Neural-network predictions for known or invented materials.

## Ba2PdPt2 [Immm]
ML-r2SCAN results
predicted bandgap: 0.00 eV